Learned estimates of DFT results for materials that may not exist:

[an ML model of a learned potential] a-Sb₁₁Ge₉S₅₇Te₂₃: density ρ = 3.79 g/cc